{"compound": "Al(001)/rock salt-structured SrO(001) interface", "method": "ML-r2SCAN+rVV10 with HSE06 band edges", "ΦBn [eV]": 1.36}